Machine-learning estimates for real and hypothetical materials.

We ran ML-r²SCAN+rVV10 on Bi2TeSe2 (C2/m) and found that its hole mass is 0.54 m_e.